Calculated results with some random noise added

polar orthorhombic hafnium oxide [Pca2_1], interstitial As diffusion, +5 charge state by approximate r²SCAN -> migration barrier (along [0 0 1]) 2.42 eV
Y2O3 [Ia-3], H migration by the interstitial mechanism, bixbyite, charge +1 by approximate HSE -> migration barrier (in all three dimensions) 0.82 eV
InP [F-43m], Ru migration by the interstitial mechanism, zinc-blende, charge 0, unpaired electrons: 2 by approximate r²SCAN -> migration barrier (in all three dimensions) 0.8 eV
wurtzite zinc oxide [P6_3mc], diffusion of the Sc_Zn-Vac_Zn complex, -1 charge state by approximate HSE -> migration barrier (within the (0 0 1) plane) 1.08 eV
rock-salt magnesium oxide [Fm-3m], interstitial Ni diffusion, neutral by approximate r²SCAN -> migration barrier (in all three dimensions) 0.78 eV
rock-salt titanium carbide [Fm-3m], interstitial O diffusion by approximate r²SCAN -> migration barrier (in all three dimensions) 4.15 eV
zircon-type hafnium silicate [I4_1/amd], interstitial Pd diffusion, +2 charge state by approximate r²SCAN -> migration barrier (along [0 0 1]) 0.84 eV
wurtzite aluminum nitride [P6_3mc], interstitial Zn diffusion, neutral by approximate HSE -> migration barrier (within the (0 0 1) plane) 0.15 eV
bixbyite scandium oxide [Ia-3], interstitial Be diffusion, +2 charge state by approximate HSE -> migration barrier (in all three dimensions) 1.23 eV
bulk 2H-molybdenum disulfide [P6_3/mmc], interstitial Zr diffusion, +2 charge state, unpaired electrons: 2 by approximate r²SCAN (remark: r2SCAN's barrier changed by -0.22 eV from the smaller supercell to the larger, so it may not be converged in the cell's size; The lowest form's or the saddle's largest moves, in the smaller cell and then in HSE06, add up to over 0.8 Å, so HSE06's value is less sure) -> migration barrier (within the (0 0 1) plane) 0.82 eV
rhombohedral lanthanum aluminate [R-3c], interstitial F diffusion, +1 charge state by approximate r²SCAN (remark: r2SCAN's barrier changed by +0.34 eV from the smaller supercell to the larger, so it may not be converged in the cell's size; At the highest saddle the closed shell isn't the lowest electronic state) -> migration barrier (within the (0 0 1) plane) 2.51 eV
zinc-blende cadmium telluride [F-43m], interstitial Zr diffusion, +2 charge state, unpaired electrons: 2 by approximate r²SCAN (remark: The search reached its limit of time before it had tried every likely hop, so a lower path is likelier than usual; If the spin changes on the way, to 0 unpaired electrons, the barrier in r2SCAN could be as low as 0.86 eV) -> migration barrier (in all three dimensions) 1.23 eV
Ga2O3 [C2/m], Cr migration by the interstitial mechanism, β-phase, charge +3, unpaired electrons: 3 by approximate HSE (remark: In r2SCAN a form with the displaced host atom further from the guest, or the host further rearranged, lies up to 0.3 eV below the lowest compact form; By the program's test, r2SCAN's top is a crossing of two electronic states, and not a smooth saddle) -> migration barrier (along [0 0 1]) 1.28 eV
ordered zinc-blende GaInAs2 [P-4m2], interstitial Ni diffusion, neutral by approximate r²SCAN -> migration barrier (in all three dimensions) 0.51 eV
anatase titanium dioxide [I4_1/amd], interstitial Br diffusion, +1 charge state by approximate r²SCAN -> migration barrier (in all three dimensions) 1.05 eV
rutile tin dioxide [P4_2/mnm], diffusion of the Hf_Sn-Vac_Sn complex, -4 charge state by approximate r²SCAN (remark: r2SCAN's barrier changed by -0.36 eV from the smaller supercell to the larger, so it may not be converged in the cell's size) -> migration barrier (along [0 0 1]) 3.22 eV
bulk 2H-tungsten disulfide [P6_3/mmc], interstitial Ni diffusion, neutral by approximate r²SCAN -> migration barrier (within the (0 0 1) plane) 1.4 eV